Ni2Ti (Pmmn) | ML-r2SCAN, quasi-harmonic to first order | average linear CTE at 300 K (r2SCAN) 10.6 ×10⁻⁶ K⁻¹
Ge15Rb2Se5 (I4cm), (112) face | an ML model of the study of adsorption in HSE06+D4 (starting from r2SCAN+rVV10's structures) | energy of adsorption of CO from the D4-corrected HSE06 hybrid functional -0.70 eV
MgZn2BeTe4 (I-42m) | ML-r2SCAN+rVV10 | estimated bandgap 2.36 eV
amorphous Hf97Si3 oxide | ML-r²SCAN (remark: a learned potential made the glass) | dielectric constant κ (static) 18.7
Fe2LaLiO7Si (R-3m) | ML-r²SCAN (remark: without LO-TO splitting) | maximum zone-center phonon frequency (no LO-TO splitting) 891 1/cm
CaMnFeNbO6 (P21/c) | ML-r2SCAN+rVV10 | estimated bandgap 0.84 eV
CsNbO3 (R-3) | ML-r²SCAN | hole effective mass mh* 4.3 m0
amorphous 69SiO2-31ZrO2 (mol%) | ML-r2SCAN with HSE06's shift (remark: a learned potential made the glass; this method failed a lab check) | estimated optical band gap (Tauc) 5.86 eV
Pb(111) on Na2O(110) (antifluorite structure) | ML-r2SCAN+rVV10 with HSE06 band edges | electron injection barrier 0.75 eV
ML zirconium triselenide/PdBi2 interface | ML-r2SCAN+rVV10 | unrelaxed separation energy per unit area 0.64 J m⁻²
Ge4NiPt3 (Pm) | ML-r²SCAN | bulk modulus 158 GPa
Zn0.375Cd0.625Se/In0.875Al0.125P interface, strained to InP (001) | ML-HSE06+SOC (remark: this method failed a lab check) | hole barrier from Zn0.375Cd0.625Se into In0.875Al0.125P -0.31 eV
calcium tellurite (CaTeO3) (P21/c), (100) face, from the bulk band edges | ML-HSE06 | VBM depth below vacuum 6.23 eV
AlNiS4Sc (P2/c) | ML-r2SCAN+rVV10 | me* 1.45 m0
Ca2GaInN2 (I4/mmm) | ML-PBEsol | bulk modulus 81 GPa
a-Sb48Ge19Te33 | ML-r2SCAN+rVV10 (remark: a learned potential made the glass) | Young's modulus (Y) 28.8 GPa
B-terminated aluminium diboride-structured zirconium diboride (0001) covered by nickel(111) | ML-r2SCAN+rVV10 (remark: this method failed a lab check) | work of interfacial separation per unit area 5.27 J m⁻²
AuCaTl (Pnma) | ML-HSE06 | estimated bandgap 0.00 eV
Cu2PtSe4 (Imma), (121) surface | ML-r²SCAN | workfunction 5.41 eV
ML MoSSe (S side down)/tin(100) interface | ML-r2SCAN+rVV10 with HSE06 band edges (remark: this method failed a lab check) | electron injection barrier 0.35 eV
InZr3 (Pm-3n), (211) face | ML-LDA | workfunction 3.90 eV
Ge3Nb3Zr2 (P63/mcm), (0001) face | ML-r²SCAN | workfunction 3.43 eV
In3LaS4 (R-3m) | ML-r2SCAN+rVV10 | estimated bandgap 0.55 eV
F-43m InP(110) on C2/m Sc2Si2O7(010) | ML-r2SCAN+rVV10 (remark: this method failed a lab check) | interface separation energy 0.69 J m⁻²
CoNi2Sn6 (P-6m2) | ML-r²SCAN | E_f -0.01 eV per atom
amorphous Zr62Zn30Al8 oxide | ML-r²SCAN (remark: a learned potential made the glass) | dielectric constant κ (static) 20.4
amorphous 67SiO2-29TiO2-4MgO (mol%) | ML-r2SCAN+rVV10 (remark: a learned potential made the glass) | formation energy E_f -3.04 eV per atom
Hf2O5Sr (C2/m), V_O defect | ML-DD-RSH-CAM (remark: further charges may be stable) | (+/0) thermodynamic transition level above the valence band edge 5.56 eV
Li4CoTeO6 (C2) | ML-r2SCAN+U | E_f -1.88 eV per atom
ML α-In2Se3 (tetrahedral indium down)/indium(001) interface | ML-r2SCAN+rVV10 with HSE06 band edges (remark: this method failed a lab check) | electron injection barrier 0.15 eV
cubic ScPtSb(110)/monoclinic barium dititanate (10-1) stack | ML-r2SCAN+rVV10 (remark: this method failed a lab check) | interface separation energy 1.34 J m⁻²
amorphous Sn82Zr18 oxide | ML-r²SCAN (remark: a learned potential made the glass) | dielectric constant κ (static) 15.7